Q: What does ML-DFT (r2SCAN) give for LiTbSiO₄ in Pnma, #62?
A: The vibrational free energy (200 K) is 67.4 meV/atom.

Q: What does ML-DFT (r2SCAN) give for HgNb₂O₆ in Immm, #71?
A: The predicted least direct gap with spin-orbit coupling is 2.38 eV.